These calculated values have been blurred a little, so none is exact

{"compound": "2H-AlN", "system": "Zn_Al-V_N complex", "method": "approximate DFT-HSE06", "transition level ε(2-/-) measured from the VBM [eV]": 5.75}
{"compound": "HfZrO4", "space_group": "Pc, monoclinic", "system": "C_O-Ti_Hf complex, atomically ordered alloy", "method": "approximate DFT-HSE06", "remark": "the host may rearrange around C_O–Ti_Hf(+6); C_O–Ti_Hf(+6) may not be converged; the host may rearrange around C_O–Ti_Hf(+4)", "transition level ε(4+/6+) measured from the VBM [eV]": 2.69}
{"compound": "4H-SiC", "system": "S_C-C_i complex", "method": "approximate DFT-HSE06", "remark": "S_C–C_i(+3) is lower with its parts further apart; the host may rearrange around S_C–C_i(+3); S_C–C_i(+2) is lower with its parts further apart", "transition level ε(2+/3+) measured from the VBM [eV]": 0.42}
{"compound": "monoclinic HfO2", "space_group": "P21/c", "system": "N on O's site next to Nb on Hf's site", "method": "approximate DFT-HSE06", "remark": "the host may rearrange around N_O–Nb_Hf(+4)", "transition level ε(4+/5+) measured from the VBM [eV]": 1.36}
{"compound": "α-Al2O3", "space_group": "R-3c, rhombohedral", "system": "Si_Al-V_O complex", "method": "approximate DFT-HSE06", "remark": "Si_Al–v_O can rearrange into a lower defect", "transition level ε(2-/-) measured from the VBM [eV]": 7.01}